Estimates for ideal, clean interfaces

Ta(110) on CaCO3(10−14) (calcite structure); ML-r2SCAN+rVV10 (remark: this method failed a lab check: a work of adhesion's change between two substrates); interfacial work of separation 1 J m⁻²
P63/mmc Mg(0001) on Pm-3m LaB6(111); ML-r2SCAN+rVV10; interfacial work of separation 1.13 J m⁻²
Ag<sub>2</sub>MoO<sub>4</sub> (110) [Fd-3m] covered by RuO<sub>2</sub> (110) [P4<sub>2</sub>/mnm]; ML-r2SCAN+rVV10 (remark: this method failed a lab check: work of separation); interfacial work of separation 0.96 J m⁻²
MoSe<sub>2</sub> (0001) [P6<sub>3</sub>/mmc] covered by Gd<sub>3</sub>BiO<sub>3</sub> (001) [C2/m]; ML-r2SCAN+rVV10; interfacial work of separation 0.66 J m⁻²
Ba<sub>2</sub>MgWO<sub>6</sub> (111) [Fm-3m] covered by WC (11-20) [P-6m2]; ML-r2SCAN+rVV10 (remark: this method failed a lab check: work of separation); interfacial work of separation 2.29 J m⁻²
ZnO (11-20) [P6<sub>3</sub>mc] covered by NiSi<sub>3</sub>P<sub>4</sub> (101) [I-42m]; ML-r2SCAN+rVV10; interfacial work of separation 1.4 J m⁻²
Ti (0001) [P6<sub>3</sub>/mmc] covered by B<sub>13</sub>C<sub>2</sub> (0001) [R-3m]; ML-r2SCAN+rVV10; interfacial work of separation 5.7 J m⁻²
Au (110) [Fm-3m] covered by AlB<sub>2</sub> (0001) [P6/mmm]; ML-r2SCAN+rVV10; interfacial work of separation 2.91 J m⁻²
MgGeN<sub>2</sub> (010) [Pna2<sub>1</sub>] covered by NbSb<sub>2</sub> (001) [C2/m]; ML-r2SCAN+rVV10 (remark: this method failed a lab check: work of separation); interfacial work of separation 2.45 J m⁻²
Cu<sub>2</sub>MgSiS<sub>4</sub> (010) [Pmn2<sub>1</sub>] covered by CuTe (001) [Pmmn]; ML-r2SCAN+rVV10 (remark: this method failed a lab check: work of separation); interfacial work of separation 0.27 J m⁻²
Pt (111)/rock salt-type ZrC (110) stack; ML-r2SCAN+rVV10 (remark: this method has passed no lab check, and failed one on pairs that react); interfacial work of separation 4.92 J m⁻²
AlSb (110) [F-43m] covered by Rb<sub>2</sub>P<sub>3</sub> (111) [Fmmm]; ML-r2SCAN+rVV10; interfacial work of separation 0.55 J m⁻²
BeSe (110) [F-43m] covered by Hf<sub>3</sub>Ge<sub>2</sub> (100) [P4/mbm]; ML-r2SCAN+rVV10 (remark: this method failed a lab check: work of separation); interfacial work of separation 1.24 J m⁻²
P6/mmm ZrB2(10-11) on P-3m1 HfS2(0001); ML-r2SCAN+rVV10 (remark: this method failed a lab check: work of separation); interfacial work of separation 0.79 J m⁻²
NdB<sub>3</sub>O<sub>6</sub> (10-1) [C2/c] covered by SrSnO<sub>3</sub> (101) [Pnma]; ML-r2SCAN+rVV10; interfacial work of separation 1.42 J m⁻²
Ba<sub>3</sub>V<sub>2</sub>O<sub>8</sub> (0001) [R-3m] covered by Cr<sub>2</sub>AlC (0001) [P6<sub>3</sub>/mmc]; ML-r2SCAN+rVV10 (remark: this method failed a lab check: work of separation); interfacial work of separation 0.53 J m⁻²